These calculated values have been blurred a little, so none is exact

Formula; Symmetry; System; Theory; Remark; Result
monoclinic hafnium(IV) oxide; -; oxygen-site sulfur adjacent to hafnium-site silicon; approximate HSE; "some electrons of S_O–Si_Hf(-2) may be the host's own; a level of S_O–Si_Hf may be missing"; (0/2-) CTL above the VBM 5.27 eV
Mo (molybdenum); -; migration of the Sn_Mo–V_Mo pair; approximate r²SCAN; -; 3D migration barrier 2.01 eV
4H-carborundum; P63mc; carbon-site oxygen adjacent to hydrogen at an interstitial site; approximate HSE; -; pair binding energy (O_C^{0} + H_i^{-} -> (O_C–H_i)^{-}, positive if bound) 0.66 eV
GaN (gallium mononitride); -; gallium-site boron adjacent to gallium-site lithium; approximate HSE; "the host may rearrange around B_Ga–Li_Ga(+2); the host may rearrange around B_Ga–Li_Ga(+1)"; (2+/+) CTL above the VBM -0.12 eV
corundum (aluminum(III) oxide); -; oxygen-site chlorine adjacent to oxygen-site fluorine; approximate HSE; -; (2+/0) CTL above the VBM 6.73 eV
bixbyite diindium trioxide; Ia-3; indium-site molybdenum adjacent to indium-site tin; approximate HSE; -; pair binding energy (Mo_In^{+} + Sn_In^{+} -> (Mo_In–Sn_In)^{2+}, positive if bound) -0.42 eV
monoclinic zirconium(IV) oxide; P21/c; zirconium-site gallium adjacent to zirconium-site niobium; approximate HSE; -; pair binding energy (Ga_Zr^{-} + Nb_Zr^{-} -> (Ga_Zr–Nb_Zr)^{2-}, positive if bound) -0.19 eV